Estimates, from a fitted model

# ML-estimated work function [electron-volts]; ML-estimated enthalpy of formation [eV/atom]; ML-estimated Debye temperature [K]; ML-estimated highest phonon frequency [cm-1]
Al6 Pd1 = 4.3 -0.33 450 370
Fe2 Mn1 S4 = 5.2 -0.68 330 377
Cu0.6Ag0.4 = 4.5 0.04 270 224
GePbSe2 [Pnma] = 4.8 -0.41 170 211
K1 Se2 Sm1 = 4.2 -1.99 230 176
H6TaSeC2Cl5 = 5.1 -0.68 170 2947
Fe10 Ir1 = 4.2 -0.03 400 324
CH6NGeI3 = 4.8 -0.28 160 2780
Cr1 Cu3 Te3 = 4.6 -0.21 200 253
Mn1 S3 Y1 = 4.8 -1.64 330 351
Os2 P2 Rb1 = 1.2 -0.45 240 483
SiS (silicon(II) sulfide) = 5.1 -0.59 330 538
Cu6 Ni1 = 4.7 -0.01 360 273
PrFe4.696B1.174 = 3.3 -0.16 390 515
As0.1P0.9 = 4.6 -0.04 300 490
Hf0.25Zr0.75Si0.87 = 4.0 -1.00 470 422
Yb0.9Ce0.1 = 2.6 -0.05 120 128
Mn2Ge3 = 4.4 -0.11 390 280
Hg6 Sr1 = 3.9 -0.26 110 129
Ga6 Pr1 = 4.0 -0.38 300 257
Mo0.25W0.75 = 4.6 -0.03 390 247
Na1 Te3 = 4.6 -0.39 150 168
Ca1 Cu1 F1 O1 = 4.4 -2.57 380 567
Cu1 O2 Zn1 = 6.0 -1.27 390 592